{"compound": "La4Au5Ge2", "space_group": "#10", "method": "ML-r2SCAN", "estimated Eg [eV]": 0.00}
{"compound": "V8Mo2Ru2PbW3", "space_group": "P21", "method": "ML-r2SCAN", "estimated Eg [eV]": 0.00}